Estimates for ideal, clean interfaces

I4/mcm Cr5B3(112)/Pmn21 Cu2ZnSiS4(010) interface / ML-estimated r2SCAN+rVV10 (remark: this method failed a lab check: work of separation) / ideal work of separation (W_sep): 2.41 J m⁻²
R-3m GaGeTe(0001)/Cmc21 K2S3(110) interface / ML-estimated r2SCAN+rVV10 / ideal work of separation (W_sep): 0.21 J m⁻²